Estimates for ideal, clean interfaces

When tetragonal Ba₂ZrO₄(110)/trigonal BaZnO₂(10-10) is calculated with ML-r²SCAN+rVV10, the W_sep is 1.3 J/m^2. We ran ML-r²SCAN+rVV10 on monoclinic Zn₂V₂O₇(110)/tetragonal Bi₂O₂Te(103) and found that its W_sep is 0.6 J/m^2. We ran ML-r²SCAN+rVV10 on tetragonal SrMoO₄(001)/tetragonal CuBSe₂(101) and found that its W_sep is 0.7 J/m^2. We ran ML-r²SCAN+rVV10 on cubic InP(110)/t-ZrO₂(100) and found that its W_sep is 0.6 J/m^2. When rhombohedral CaPtF₆(01-12)/tetragonal Ba₂TiSi₂O₈(110) is calculated with ML-r²SCAN+rVV10, the W_sep is 0.9 J/m^2. When Al₃Sc(111) on diamond-type C(111) is calculated with ML-r²SCAN+rVV10 (remark: this method failed its lab check), the W_sep is 1.2 J/m^2. We ran ML-r²SCAN+rVV10 on CsCl-type TiTc(111)/cubic BaF₂(111) (remark: this method failed a lab check: work of separation) and found that its W_sep is 1.4 J/m^2. When orthorhombic Cu₂GeTe₃(010)/rhombohedral GeTe(11-20) is calculated with ML-r²SCAN+rVV10 (remark: this method failed a lab check: work of separation), the W_sep is 0.7 J/m^2. We ran ML-r²SCAN+rVV10 on Pnma TiSi(001) on Pm-3m HoTl(110) and found that its W_sep is 2.3 J/m^2. We ran ML-r²SCAN+rVV10 on CrB-type TaB(010)/trigonal BaMg₂P₂(0001) (remark: this method failed a lab check: work of separation) and found that its W_sep is 2.1 J/m^2. We ran ML-r²SCAN+rVV10 on Sb(0001) on ReO₃(110) (remark: this method has passed no lab check, and failed one on pairs that react) and found that its W_sep is 0.3 J/m^2. When C2/m SrBi2O4(100) on P63/mmc AgAlO2(10-10) is calculated with ML-r²SCAN+rVV10, the W_sep is 0.4 J/m^2. When Cd(0001) on BeO(10−10) is calculated with ML-r²SCAN+rVV10 (remark: this method failed a lab check: a work of adhesion's change between two substrates), the W_sep is 0.4 J/m^2. When Fm-3m Pt(110) on P4132 Mo3Al2C(110) is calculated with ML-r²SCAN+rVV10, the W_sep is 5.8 J/m^2. We ran ML-r²SCAN+rVV10 on orthorhombic Y₄C₅(110)/body-centered cubic Mo(110) and found that its W_sep is 3.1 J/m^2. When cubic LaSe(100)/cubic FeSi(100) is calculated with ML-r²SCAN+rVV10 (remark: this method failed a lab check: work of separation), the W_sep is 2.8 J/m^2.